Machine-learning estimates, not calculations

| crystal | functional | remark | W_sep [J m-2] |
|---|---|---|---|
| MgAu(111) (Pm3̄m)/Li₃Sb(111) (Fm3̄m) interface | ML-predicted r²SCAN+rVV10 | this method failed a lab check: work of separation | 1.37 |
| SrMg₂As₂(0001) (P3̄m1)/Li₃P(101̄0) (P6₃/mmc) interface | ML-predicted r²SCAN+rVV10 | - | 1.21 |
| P6/mmm TaB2(0001) on P6/mmm YCu5(10-10) | ML-predicted r²SCAN+rVV10 | - | 3.62 |
| DyH₂(111) (Fm3̄m)/Sb₂TeSe₂(0001) (R3m) interface | ML-predicted r²SCAN+rVV10 | this method failed a lab check: work of separation | 0.78 |
| Sb(0001) on Li2CO3(001) (zabuyelite structure) | ML-predicted r²SCAN+rVV10 | this method failed a lab check: a work of adhesion's change between two substrates | 0.23 |
| TiH₂(101) (I4/mmm)/HfO₂(101̄) (P2₁/c) interface | ML-predicted r²SCAN+rVV10 | this method failed a lab check: work of separation | 1.35 |
| GeO₂(100) (P4₂/mnm)/BaHCl(001) (P4/nmm) interface | ML-predicted r²SCAN+rVV10 | - | 0.58 |
| Pd(110) (Fm3̄m)/BaPbO₃(121) (Imma) interface | ML-predicted r²SCAN+rVV10 | this method failed a lab check: work of separation | 1.92 |
| Au(001) coating on Mg-terminated KMgF₃(001) (cubic perovskite structure) | ML-predicted r²SCAN+rVV10 | this method failed a lab check: a work of adhesion's change between two substrates | 0.52 |
| P63/mmc Mo2GaC(0001) on R-3m KErTe2(10-14) | ML-predicted r²SCAN+rVV10 | this method failed a lab check: work of separation | 1.84 |
| MnBi(101̄0) (P6₃/mmc)/ZnS(110) (F4̄3m) interface | ML-predicted r²SCAN+rVV10 | this method failed a lab check: work of separation | 0.34 |
| Cu₂HgSiSe₄(110) (Pmn2₁)/YVO₄(110) (I4₁/amd) interface | ML-predicted r²SCAN+rVV10 | - | 0.48 |
| Pt₃Ge(112) (I4/mcm)/Cr₃C₂(001) (Pnma) interface | ML-predicted r²SCAN+rVV10 | - | 3.95 |
| YCo₅(112̄1) (P6/mmm)/CaCl₂(010) (Pnnm) interface | ML-predicted r²SCAN+rVV10 | this method failed a lab check: work of separation | 0.86 |
| CuAu₃(100) (Pm3̄m)/Ba₂TiO₄(001) (P2₁/c) interface | ML-predicted r²SCAN+rVV10 | this method failed a lab check: work of separation | 0.79 |
| Pnma SrNbO3(101) on Im-3m W(110) | ML-predicted r²SCAN+rVV10 | - | 2.89 |